Q: What does ML-r²SCAN give for CaV11Cr6Mo18Ru3 (P4/mmm)?
A: The ρ_0 × λ is 13 ×10⁻¹⁶ Ω m².

Q: What does ML-r²SCAN give for Ti5Al11 (I-4m2)?
A: The ρ_0 × λ is 23 ×10⁻¹⁶ Ω m².

Q: What does ML-r²SCAN give for AgCa5 (I4/mcm)?
A: The ρ_0 × λ is 19 ×10⁻¹⁶ Ω m².

Task: estimate the ML-r²SCAN result for Ge4SbSe8 (R-3m).
Answer: ρ_0 × λ 40 ×10⁻¹⁶ Ω m²

Q: What does ML-r²SCAN give for Hf4C2BiS (P-6m2)?
A: The ρ_0 × λ is 17 ×10⁻¹⁶ Ω m².

Q: What does ML-r2SCAN+U give for Hg2WO7F (Cmmm)?
A: The ρ_0 × λ is 60 ×10⁻¹⁶ Ω m².

Q: What does ML-r2SCAN+rVV10 give for Ca3Ag4Bi4 (Immm)?
A: The ρ_0 × λ is 45 ×10⁻¹⁶ Ω m².

Task: estimate the ML-r2SCAN+rVV10 result for Ba2Cu2SbP (P-6m2).
Answer: ρ_0 × λ 109 ×10⁻¹⁶ Ω m²

Task: estimate the ML-r²SCAN result for Zr3Cu4In2 (C2/m).
Answer: ρ_0 × λ 17 ×10⁻¹⁶ Ω m²

Q: What does ML-r²SCAN give for Ca5Pd6N (Immm)?
A: The ρ_0 × λ is 25 ×10⁻¹⁶ Ω m².

Q: What does ML-r²SCAN give for Fe3Cu6PdRh2 (P3)?
A: The ρ_0 × λ is 14 ×10⁻¹⁶ Ω m².

Task: estimate the ML-r²SCAN result for AgSn2InSi (P4/nmm).
Answer: ρ_0 × λ 14 ×10⁻¹⁶ Ω m²

Task: estimate the ML-r2SCAN+rVV10 result for VTe2 (P-6m2).
Answer: ρ_0 × λ 148 ×10⁻¹⁶ Ω m²

Q: What does ML-r²SCAN give for Tb14YSn (P4/mmm)?
A: The ρ_0 × λ is 28 ×10⁻¹⁶ Ω m².

Task: estimate the ML-r²SCAN result for SrMn (Cmcm).
Answer: ρ_0 × λ 32 ×10⁻¹⁶ Ω m²

Q: What does ML-r2SCAN+rVV10 give for Au4Bi3Sb (Pm-3m)?
A: The ρ_0 × λ is 8 ×10⁻¹⁶ Ω m².

Q: What does ML-r²SCAN give for Ag14AlSn (I4/m)?
A: The ρ_0 × λ is 13 ×10⁻¹⁶ Ω m².

Task: estimate the ML-r²SCAN result for Hf2V2Sb3Rh3 (C2/m).
Answer: ρ_0 × λ 47 ×10⁻¹⁶ Ω m²

Task: estimate the ML-r²SCAN result for Ca16Si3Sn5Au4 (P42/mnm).
Answer: ρ_0 × λ 73 ×10⁻¹⁶ Ω m²

Task: estimate the ML-r²SCAN result for TiAlCu4 (P-6m2).
Answer: ρ_0 × λ 14 ×10⁻¹⁶ Ω m²

Task: estimate the ML-r²SCAN result for Mn5Ru6Pt (Immm).
Answer: ρ_0 × λ 13 ×10⁻¹⁶ Ω m²

Task: estimate the ML-r²SCAN result for Sr12Al2Ni5Rh5 (Imm2).
Answer: ρ_0 × λ 40 ×10⁻¹⁶ Ω m²

Q: What does ML-r²SCAN give for Ti4Mn3In8Pd (P42/nmc)?
A: The ρ_0 × λ is 24 ×10⁻¹⁶ Ω m².

Task: estimate the ML-r²SCAN result for La2SiGe3SbRu3 (Pmm2).
Answer: ρ_0 × λ 22 ×10⁻¹⁶ Ω m²

Q: What does ML-r²SCAN give for La2Ni4CoSb3 (P-4m2)?
A: The ρ_0 × λ is 24 ×10⁻¹⁶ Ω m².

Task: estimate the ML-r²SCAN result for HfMgAl8Ni10 (P3m1).
Answer: ρ_0 × λ 13 ×10⁻¹⁶ Ω m²

Q: What does ML-r2SCAN+rVV10 give for UInSnBi (Pmmm)?
A: The ρ_0 × λ is 15 ×10⁻¹⁶ Ω m².

Q: What does ML-r²SCAN give for Pd7Ga (Fm-3m)?
A: The ρ_0 × λ is 8 ×10⁻¹⁶ Ω m².

Q: What does ML-r²SCAN give for LiFe2Pt9 (P4/mmm)?
A: The ρ_0 × λ is 11 ×10⁻¹⁶ Ω m².

Q: What does ML-r²SCAN give for LaMn5 (Cm)?
A: The ρ_0 × λ is 42 ×10⁻¹⁶ Ω m².

Q: What does ML-r²SCAN give for Fe9Mo6Ir20W10 (I4mm)?
A: The ρ_0 × λ is 14 ×10⁻¹⁶ Ω m².

Q: What does ML-r²SCAN give for TiIr3 (P63/mmc)?
A: The ρ_0 × λ is 10 ×10⁻¹⁶ Ω m².